Surrogate-model predictions

formula; theory; remark; W_sep [J m-2]
Fm3̄m Ag (110)/I4/mcm Pt₃Ge (211) junction; ML-estimated r2SCAN+rVV10; -; 2.33
P6₃/mmc Ti₃SiC₂ (0001)/Pnnm InS (101) junction; ML-estimated r2SCAN+rVV10; this method failed a lab check: work of separation; 3.47
I-4 Zr3Te(100) on Pm-3m CsPbBr3(100); ML-estimated r2SCAN+rVV10; this method failed a lab check: work of separation; 1.53
P4₂/mnm SnO₂ (101)/R3̄m Sb₂Te₃ (0001) junction; ML-estimated r2SCAN+rVV10; -; 0.44